Within ML-r²SCAN+rVV10, La2GeS (R-3m) is found to have a predicted energy gap of 0.00 eV. Sm5YN4 (P4/mmm, #123) was studied in ML-r2SCAN meta-GGA (remark: 4f levels left out), where its predicted energy gap equals 0.00 eV. Within ML-r2SCAN meta-GGA, Ag3V4O12 (C2/m, #12) is found to have a predicted energy gap of 0.00 eV. HgIn2S4 (I-4, #82) was studied in ML-TASK, where its predicted energy gap equals 2.28 eV. CdZn3Sb2Te3 (P2221, #17) was studied in ML-r²SCAN+rVV10, where its predicted energy gap equals 1.11 eV. LaSc3V4Tc4 (P-3m1, #164) was studied in ML-r2SCAN meta-GGA, where its predicted energy gap equals 0.00 eV. Within ML-r²SCAN+rVV10, MgSnSb2 (P-42c, #112) is found to have a predicted energy gap of 0.33 eV. Within ML-r2SCAN meta-GGA, Fe4CoGaSi4 (P4mm, #99) is found to have a predicted energy gap of 0.00 eV. Within ML-r2SCAN meta-GGA, Y13Mg5Sc8Cu2Rh (P-3m1) is found to have a predicted energy gap of 0.00 eV. Mo2Si (I4/mcm) was studied in ML-r2SCAN meta-GGA, where its predicted energy gap equals 0.00 eV. (NH4)2SnP4O13 (P-1) was studied in ML-r²SCAN+rVV10, where its predicted energy gap equals 5.19 eV. Within ML-r²SCAN+U, Be4Bi5Ni3O16 (Pmn21, #31) is found to have a predicted energy gap of 0.07 eV. Ca2CdS3 (Pnma, #62) was studied in ML-r²SCAN+rVV10, where its predicted energy gap equals 2.70 eV. Mn5Nb2VMo2O20 (P212121, #19) was studied in ML-r²SCAN+U, where its predicted energy gap equals 0.95 eV. MgHf2TiP4 (P-1) was studied in ML-r2SCAN meta-GGA, where its predicted energy gap equals 0.00 eV. Mo3(P2O7)2 (P-1, #2) was studied in ML-r2SCAN meta-GGA, where its predicted energy gap equals 2.20 eV. K2Sr6SnIr2Rh (Fm-3m, #225) was studied in ML-r²SCAN+rVV10, where its predicted energy gap equals 0.00 eV. Within ML-r2SCAN meta-GGA, La4NiPd3 (Pmm2, #25) is found to have a predicted energy gap of 0.00 eV. Within ML-r2SCAN meta-GGA, Tl2Be2MnO7 (P-1, #2) is found to have a predicted energy gap of 1.25 eV. Ir2MoB2 (P4/mbm, #127) was studied in ML-r2SCAN meta-GGA, where its predicted energy gap equals 0.00 eV. Within ML-r2SCAN meta-GGA, Th3ZrCu6Si8Ag18 (P-1, #2) is found to have a predicted energy gap of 0.00 eV. CaHfRh (P4/nmm, #129) was studied in ML-r2SCAN meta-GGA, where its predicted energy gap equals 0.00 eV. LiBiW2O8 (P2/c, #13) was studied in ML-r2SCAN meta-GGA, where its predicted energy gap equals 3.09 eV. Ca3Y2Ag25Sn10 (C2, #5) was studied in ML-r2SCAN meta-GGA, where its predicted energy gap equals 0.00 eV. K3Ta4O12 (Im-3m) was studied in ML-r2SCAN meta-GGA, where its predicted energy gap equals 0.00 eV. YCu5S4 (P-1, #2) was studied in ML-r2SCAN meta-GGA, where its predicted energy gap equals 0.95 eV. In3As4Br9 (R3m, #160) was studied in ML-r²SCAN+rVV10, where its predicted energy gap equals 1.21 eV. Within ML-r2SCAN meta-GGA, BaSr6Mg (Amm2, #38) is found to have a predicted energy gap of 0.00 eV. Within ML-r2SCAN meta-GGA, Sn3Bi9Ir5O32 (P-31c, #163) is found to have a predicted energy gap of 0.00 eV. Ni2BiSb (P-6m2) was studied in ML-r2SCAN meta-GGA, where its predicted energy gap equals 0.00 eV. Ni4Au7 (P-43m) was studied in ML-r2SCAN meta-GGA, where its predicted energy gap equals 0.00 eV. RbCdAsCl6 (P312, #149) was studied in ML-r²SCAN+rVV10, where its predicted energy gap equals 3.82 eV.